Estimates from a network trained on simulations (not first-principles results).

When Rb2UTeH5 (space group I4mm, no. 107) is calculated with ML-r2SCAN+U, the largest spin moment within a sphere is 1.44 μB.

When Mg2PdAg4Zn (space group P4/mmm) is calculated with ML-r²SCAN, the interband ε2 (5 eV) is 3.38.